Surrogate-model predictions

Within ML-r²SCAN+rVV10, Re(0001) on Ti-ended Ti3SiC2(0001) (312 MAX structure) (remark: this method has passed no lab check, and failed one on pairs that react) is found to have a work of separation of 5.22 J/m².

Within ML-r²SCAN+rVV10, a film of ScGe (010) [Cmcm] on CuAl (001) [C2/m] is found to have a work of separation of 2.43 J/m².

Within ML-r²SCAN+rVV10, P63/mmc AuSn(0001) on P-3m1 Sb2Te(0001) is found to have a work of separation of 1.23 J/m².

Within ML-r²SCAN+rVV10, a film of NbRu (101) [P4/mmm] on DyH<sub>2</sub> (111) [Fm-3m] is found to have a work of separation of 2.65 J/m².

a film of Pt<sub>2</sub>B (0001) [P6<sub>3</sub>/mmc] on SiTe<sub>2</sub> (0001) [P-3m1] was studied in ML-r²SCAN+rVV10, where its work of separation equals 1.48 J/m².

Within ML-r²SCAN+rVV10, Pm-3m FeRh(100) on I-42d CdSnAs2(100) (remark: this method failed a lab check: work of separation) is found to have a work of separation of 1.99 J/m².

a film of Ca<sub>4</sub>As<sub>2</sub>O (001) [I4/mmm] on CrBr<sub>3</sub> (0001) [R-3] was studied in ML-r²SCAN+rVV10, where its work of separation equals 0.35 J/m².

a film of Ga (111) [Cmce] on W<sub>2</sub>C (111) [Pbcn] was studied in ML-r²SCAN+rVV10, where its work of separation equals 3.56 J/m².

Within ML-r²SCAN+rVV10, a film of AlN (10-10) [P6<sub>3</sub>mc] on Sr<sub>2</sub>Sn (001) [Pnma] is found to have a work of separation of 1.34 J/m².

Within ML-r²SCAN+rVV10, P4/mmm FePt(101) on F-43m BP(110) (remark: this method failed a lab check: work of separation) is found to have a work of separation of 2.89 J/m².

Fd-3m ScNi2(110) on Fm-3m Na2Se(110) was studied in ML-r²SCAN+rVV10 (remark: this method failed a lab check: work of separation), where its work of separation equals 1.36 J/m².

Within ML-r²SCAN+rVV10, a film of CuInO<sub>2</sub> (01-12) [R-3m] on BAs (111)B [F-43m] is found to have a work of separation of 1.16 J/m².

a film of Nb<sub>2</sub>AlC (0001) [P6<sub>3</sub>/mmc] on SrZnF<sub>4</sub> (101) [I4<sub>1</sub>/a] was studied in ML-r²SCAN+rVV10 (remark: this method failed a lab check: work of separation), where its work of separation equals 1.97 J/m².

Within ML-r²SCAN+rVV10, a film of Sr<sub>3</sub>SnO (110) [Pm-3m] on Mo<sub>2</sub>GaC (0001) [P6<sub>3</sub>/mmc] is found to have a work of separation of 1.64 J/m².

a film of VB (010) [Cmcm] on TbTe (100) [Fm-3m] was studied in ML-r²SCAN+rVV10, where its work of separation equals 2.49 J/m².

a film of CuAu<sub>3</sub> (111) [Pm-3m] on BaTiO<sub>3</sub> (100) [P4mm] was studied in ML-r²SCAN+rVV10 (remark: this method failed a lab check: work of separation), where its work of separation equals 0.9 J/m².

a film of InTe (110) [Fm-3m] on LaGaO<sub>3</sub> (100) [Pnma] was studied in ML-r²SCAN+rVV10 (remark: this method failed a lab check: work of separation), where its work of separation equals 0.64 J/m².

a film of LaLuO<sub>3</sub> (100) [Pnma] on ZnAl<sub>2</sub>O<sub>4</sub> (110) [Fd-3m] was studied in ML-r²SCAN+rVV10, where its work of separation equals 2.84 J/m².

Within ML-r²SCAN+rVV10, a film of ZnS (110) [F-43m] on CsPbCl<sub>3</sub> (110) [Pm-3m] is found to have a work of separation of 0.43 J/m².

a film of Al (111) [Fm-3m] on TiSe<sub>2</sub> (0001) [P-3m1] was studied in ML-r²SCAN+rVV10, where its work of separation equals 0.78 J/m².

Within ML-r²SCAN+rVV10, a film of ZnO (10-10) [P6<sub>3</sub>mc] on K<sub>2</sub>PdCl<sub>4</sub> (111) [P4/mmm] is found to have a work of separation of 0.48 J/m².

Pm-3m MgAg(100) on Immm RbO(011) was studied in ML-r²SCAN+rVV10 (remark: this method failed a lab check: work of separation), where its work of separation equals 0.41 J/m².

a film of TiN (100) [Fm-3m] on Rh (111) [Fm-3m] was studied in ML-r²SCAN+rVV10, where its work of separation equals 2.9 J/m².

Within ML-r²SCAN+rVV10, a film of LaPb<sub>3</sub> (100) [Pm-3m] on TlI (001) [Cmcm] (remark: this method failed a lab check: work of separation) is found to have a work of separation of 0.7 J/m².